A fitted model's guesses for materials that may not exist:

| formula | symmetry | functional | result |
|---|---|---|---|
| Cs9KBa2Bi2H8 | R3m, #160 | ML-r²SCAN+rVV10 | hole effective mass mp* 1.78 m_0 |
| Ti3Cl5F | Cmmm, #65 | ML-r²SCAN+U+rVV10 | hole effective mass mp* 9.1 m_0 |
| RbBeScTe3 | Cmcm, #63 | ML-r²SCAN+rVV10 | hole effective mass mp* 0.37 m_0 |
| Ca3SrV2O9 | P21/c, #14 | ML-r²SCAN | hole effective mass mp* 14.1 m_0 |
| CaCu2SiS4 | I-42m, #121 | ML-r²SCAN | hole effective mass mp* 1.13 m_0 |
| C15H17I3O | P-1 | ML-r²SCAN+rVV10 | hole effective mass mp* 4.5 m_0 |
| NiU3O10 | P-1, #2 | ML-r²SCAN+U | hole effective mass mp* 4.4 m_0 |
| Y3FeTi4O14 | P-1, #2 | ML-r²SCAN+U | hole effective mass mp* 5.7 m_0 |
| Ca6ZrSe8 | P2/c, #13 | ML-r²SCAN, averaged at 300 K, over all directions | ⟨mh*⟩ 0.87 m_0 |
| CuAuSe | Pbcm, #57 | ML-r²SCAN+rVV10 | hole effective mass mp* 0.74 m_0 |
| Li8GeO6 | P63cm, #185 | ML-r²SCAN | hole effective mass mp* 6.8 m_0 |
| KCoIn2Cl6 | R-3, #148 | ML-r²SCAN+rVV10 | hole effective mass mp* 4.5 m_0 |